| crystal | functional | remark | interfacial work of separation [J/m^2] |
|---|---|---|---|
| MgAl2O4(100)/GaSb(100) stack, lattice match 4 | ML-r²SCAN+rVV10 | this method failed a lab check | 1.45 |